Machine-learning estimates, not calculations

ML-estimated r2SCAN+rVV10 run on Ti3AlC2 (0001) [P63/mmc] with a TaB (010) [Cmcm] overlayer finished: work of separation (WoS) = 5.38 J/m^2
ML-estimated r2SCAN+rVV10 run on AlInN2 (110) [Pmc21] [wurtzite (10-10)] with a HgCdO2 (100) [C2/m] overlayer finished: work of separation (WoS) = 1.48 J/m^2
ML-estimated r2SCAN+rVV10 run on P63/mmc Lu(0001) on I4/mcm Zr2Ni(110) finished: work of separation (WoS) = 2.97 J/m^2
ML-estimated r2SCAN+rVV10 run on Ta5B6 (010) [Cmmm] with a Pt (110) [Fm-3m] overlayer finished: work of separation (WoS) = 5.4 J/m^2
ML-estimated r2SCAN+rVV10 run on FeS2 (100) [Pa-3] with an YZn (100) [Pm-3m] overlayer (remark: this method failed a lab check: work of separation) finished: work of separation (WoS) = 3.03 J/m^2
ML-estimated r2SCAN+rVV10 run on NiF2 (100) [P42/mnm] with an In (001) [I4/mmm] overlayer (remark: this method failed a lab check: work of separation) finished: work of separation (WoS) = 0.43 J/m^2
ML-estimated r2SCAN+rVV10 run on Al(001) on CaO(001) (rock salt structure) (remark: this method failed a lab check: a work of adhesion's change between two substrates) finished: interfacial cleavage energy = 0.8 J/m^2
ML-estimated r2SCAN+rVV10 run on Ba3V2O8 (01-15) [R-3m] with a LuMg (100) [Pm-3m] overlayer (remark: this method failed a lab check: work of separation) finished: work of separation (WoS) = 1.66 J/m^2
ML-estimated r2SCAN+rVV10 run on Ba2MgWO6 (100) [Fm-3m] with a LaSF (101) [P4/nmm] overlayer finished: work of separation (WoS) = 1.09 J/m^2
ML-estimated r2SCAN+rVV10 run on Sr4P2O (001) [I4/mmm] with a Zr3GeO8 (001) [I-42m] overlayer finished: work of separation (WoS) = 1.26 J/m^2
ML-estimated r2SCAN+rVV10 run on SrN6 (011) [Fddd] with a SrCuAs (10-10) [P63/mmc] overlayer finished: work of separation (WoS) = 0.51 J/m^2
ML-estimated r2SCAN+rVV10 run on Im-3m Ta(110) on P-4m2 Ga2AsP(112) [zincblende (110)] (remark: this method failed a lab check: work of separation) finished: work of separation (WoS) = 2.77 J/m^2